Estimates, from a fitted model

Columns: ML-estimated bandgap [electron-volts]; ML-estimated melting point [kelvins]; ML-estimated mean atomic volume [Å³]; ML-estimated energy of formation [eV atom⁻¹]
Ga1.95Sr0.05O3 = 5.00 1900 10.42 -2.3
BaS2.4Ni0.6 = 0.98 1300 23.7 -1.4
LaO$_{6}$Sr$_{2}$Ta = 4.58 2600 14.90 -3.4
Mg$_{0.97}$Cu$_{0.03}$SeO$_{4}$ = 4.32 1200 12.09 -1.7
TeSnSe = 0.63 870 28.9 -0.30
Ag$_{0.95}$Cu$_{0.05}$SbSe$_{2}$ = 0.88 810 24.7 -0.21
BaB$_{2}$Se$_{2}$S$_{2}$ = 3.17 1100 23.1 -1.0
SrCuSCl = 2.88 1200 21.2 -1.8
Mg$_{2}$Sb$_{1.8}$P$_{0.2}$O$_{7}$ (space group No. 12) = 4.49 1700 11.36 -2.3
Be$_{0.13}$Zn$_{0.87}$O = 3.64 1900 11.33 -2.0
Gd$_{0.57}$Tm$_{0.43}$VO$_{4}$ = 3.61 1900 13.45 -3.2
Ga$_{1.4}$In$_{0.6}$Te$_{3}$ = 1.09 990 32.3 -0.51
Cs$_{2}$Cr$_{2}$O$_{7}$ = 2.42 720 19.47 -2.0
Hg2O4Si = 3.30 1000 13.71 -1.6
NdBiW$_{2}$O$_{9}$ = 3.30 1500 14.13 -2.4
Au$_{4}$Cl$_{15}$HK$_{3}$Mo$_{2}$ = 2.06 510 25.9 -1.1
In$_{14.2}$Bi$_{11.8}$S$_{38}$ = 1.39 1100 23.6 -0.53
Ca1.6Sr0.4CrReO6 = 0.35 2000 11.43 -2.6
Fe(SnP)$_{3}$ (space group No. 4) = 0.48 1000 20.0 -0.20
N$_{0.17}$Mn$_{0.83}$O = 2.62 1500 11.12 -1.7
Ho$_{2}$Ti$_{2}$S$_{2}$O$_{5}$ = 1.85 2000 14.72 -3.2
MnIn2CuO6 = 1.53 1600 10.71 -1.6
Sm0.84Y0.16H3 = 2.42 1300 10.34 -0.61
Si0.05Ge0.95Te = 0.68 840 27.3 -0.21